K2CdO2 (space group Pbcn), carbon atom occupying an oxygen lattice site (C_O)
functional: ML-r²SCAN with HSE06 band edges
remark: further charges may be stable
transition level above valence band (0/-1): 2.7 eV

MgGeF4 (space group C2), gallium atom occupying a germanium lattice site (Ga_Ge)
functional: ML-r²SCAN+rVV10 with HSE06 band edges
remark: further charges may be stable
transition level above valence band (0/-1): 2.6 eV